ML estimates for possibly hypothetical materials:

## ScNiSb(100) on top of cubic ZnS(100)
ML-r2SCAN+rVV10 with HSE06 band edges results
ΔE_v (ScNiSb relative to ZnS): 2.1 eV

## Sr2IrAuIn4 (Amm2)
ML-r2SCAN meta-GGA results
predicted energy band gap: 0.0 eV